Cs12In6Sn [Im-3] by ML-DFT-r2SCAN → shear modulus 4.40 GPa
Ba2Sr3CaGe3 [R-3m] by ML-DFT-r2SCAN → shear modulus 18.4 GPa